| crystal | space group | system | functional | remark | result |
|---|---|---|---|---|---|
| Rb6Te7Se2 | P-1 | - | ML-r2SCAN+rVV10 | without LO-TO splitting | maximum zone-center phonon frequency (no LO-TO splitting) 199 1/cm |
| Ba2CaInGaO6 | C2/m | - | ML-HSE06 hybrid DFT | - | high-frequency dielectric constant 3.68 |
| BaCa16MgSb8As3 | P-1 | - | ML-r2SCAN+rVV10 | - | bulk modulus B0 37.2 GPa |
| Sc6NS2 | P21/c | V(N)[0], N-rich limit | ML-r2SCAN meta-GGA | - | defect formation energy 4.33 eV |